# Values estimated by a neural network for materials that may not exist (not simulated directly)

Crystal, Space group, Functional, Predicted band gap Eg [eV]
Sc₃SiC₃, #63, ML-r2SCAN meta-GGA, 0.00